We used a machine-learned model to estimate what the named method would give for every value below; these are not calculations or measurements. Some random noise has been added.

The estimated HSE06 result for the capture energy (drop in energy on adding one neutral interstitial to the neutral cluster) of diamond cubic Si containing the C interstitial attached to a monovacancy with two C substituted in its first shell is about 3.1 eV.
The segregation energy (energy change on moving the dopant from inside the semiconductor to its most stable interface site) for the S interstitial in the interfacial region of Ti$_{2}$Ga$_{3}$ (relaxed from COD 1522704)/germanium(111) (remark: an idealized interface), according to estimated r2SCAN, is -2.25 eV.
Entry for an extra Au atom between lattice sites trapped by the vacancy-dopant cluster Ga2V in α-germanium: estimated HSE06 interstitial detachment energy (cost of moving the added interstitial far from the cluster, all species neutral) = 4.9 eV.
The table lists the estimated HSE06 interstitial detachment energy (cost of moving the added interstitial far from the cluster, all species neutral) for a monovacancy with three P substituted in its first shell in diamond-cubic Ge with the Nb_i defect attached as about 3.6 eV.
For the sequential binding energy (energy with which the preformed neutral cluster holds one further neutral interstitial) of one Cu atom in an interstitial position held at a vacancy decorated with three Se on adjacent substitutional sites in α-Ge, estimated HSE06 yields 2.0 eV.
Density functional theory with estimated HSE06 puts the incremental binding energy (separate cluster and interstitial minus the combined complex, all neutral) for interstitial Mn trapped by a monovacancy with one Al substituted in its first shell in diamond-cubic Ge (Fd-3m) at 3.07 eV.
For interstitial Pt at the interface of germanium(001) with an overlayer of vanadium disilicide (remark: an idealized interface), we find the estimated r2SCAN segregation energy per dopant atom to be about -3.0 eV.
For a vacancy whose nearest neighbours include three Mg and one Al in diamond cubic silicon, the estimated HSE06 total binding energy (neutral cluster relative to all its separate neutral parts, positive if bound) is 5.7 eV.
